Surrogate-model predictions for real and hypothetical materials (not first-principles results):

At the ML-DFT-r2SCAN level, Y2Pt3Ag6 (P-62m) shows an imaginary dielectric function ε2 (interband only) at 2 eV of 14.1.

According to ML-DFT-r2SCAN, tetragonal HfZr16Al (I4/mmm) has an imaginary dielectric function ε2 (interband only) at 2 eV of 19.2.